Rough figures, taken from calculations and perturbed at random

[approximate HSE06] HfZrO4 (Pc), F_O-Ta_Hf pair, an ordered alloy: CBM-referenced depth of ε(+2/+1) = 1.18 eV